C10H16MgN6NiO2 (space group C2/c) by ML-r2SCAN+rVV10 -> cohesion energy 4.55 eV per atom
rhombohedral Sc2YS2 (space group R-3m) by ML-r2SCAN -> electronic density of states at the Fermi level N(EF) 0.62 per eV per atom
tetragonal In2Zn2Sr4S2N6O11 (space group I4mm), at T = 300 K by ML-r2SCAN+rVV10 -> κL at 100 nm grain size 1.17 W/(m K)
triclinic Pb10F9ClP4S (space group P-1) by ML-r2SCAN+rVV10 shifted to the HSE06 gap -> zero-frequency electronic refractive index 2.70